Values estimated by a neural network (not first-principles results).

Within ML-DFT (r2SCAN), SrSb₂Au₃ (C222₁) is found to have an estimated electronic band gap of 0.00 eV.
C₈H₁₁Cl₂NZrSe (P1̄) was studied in ML-r2SCAN+rVV10, where its estimated electronic band gap equals 2.75 eV.
Within ML-DFT (r2SCAN), MoTi₄Hf₂C₂N (Amm2) is found to have an estimated electronic band gap of 0.00 eV.
NiP2PdPt4 (P3) was studied in ML-DFT (r2SCAN), where its estimated electronic band gap equals 0.00 eV.
Within ML-r2SCAN+rVV10, RbBa2NpS5 (Immm) is found to have an estimated electronic band gap of 0.51 eV.
Within ML-DFT (r2SCAN), ZnCa₂AsP (Cmc2₁) is found to have an estimated electronic band gap of 1.13 eV.
Hg₂Nb₄SN (P3̄m1) was studied in ML-DFT (r2SCAN), where its estimated electronic band gap equals 0.00 eV.
InFeRa₂O₅ (Imma) was studied in ML-r2SCAN+U, where its estimated electronic band gap equals 2.15 eV.
Al₃MnGe (I4/mmm) was studied in ML-DFT (r2SCAN), where its estimated electronic band gap equals 0.00 eV.
Within ML-DFT (r2SCAN), Cs4Na8Mg3Bi2Sb4 (P-3m1) is found to have an estimated electronic band gap of 0.92 eV.
Within ML-DFT (r2SCAN), Mg23Zr12Cd23Sb2 (Fm-3m) is found to have an estimated electronic band gap of 0.00 eV.
Within ML-r2SCAN+rVV10, Sn₅NiLiTe₈ (C2/m) is found to have an estimated electronic band gap of 0.00 eV.
Within ML-DFT (r2SCAN), YNi6As4 (P-6m2) is found to have an estimated electronic band gap of 0.00 eV.
Pd₂SrP₄ (Pm) was studied in ML-DFT (r2SCAN), where its estimated electronic band gap equals 0.00 eV.
CdAg₃I₃ (C2/m) was studied in ML-r2SCAN+rVV10, where its estimated electronic band gap equals 1.12 eV.
Within ML-DFT (r2SCAN), Rh₅Pd₁₀Cu₁₂Be₂₇ (Imm2) is found to have an estimated electronic band gap of 0.00 eV.